Estimated by a model fitted to DFT

According to estimated HSE06, the Al_Si-F_Si complex in 4H-SiC (space group P63mc) has a binding energy of the pair in charge state 0 of 0.89 eV.
According to surrogate HSE06, a Sn atom occupying a Hf site paired with a N atom at an interstitial site in monoclinic HfO2 (space group P21/c) (remark: shallow levels aren't counted) has a ε(-1/-3) referenced to the valence band edge of 3.67 eV.